# Machine-learning estimates for known or invented materials (not calculations)

| crystal | space group | theory | Q_LSP (−ε′/ε″) at 633 nm |
|---|---|---|---|
| tetragonal Rh2MgSr3Ba | P-4, No. 81 | ML-r2SCAN | 0.16 |
| orthorhombic Pd5BaP3 | Cmcm, No. 63 | ML-r2SCAN | 0.13 |
| tetragonal Rh2Bi6HgCo2GaEr | I4mm, No. 107 | ML-r2SCAN | 0.06 |
| tetragonal BZnNi6 | P4/mmm, No. 123 | ML-r2SCAN | 0.49 |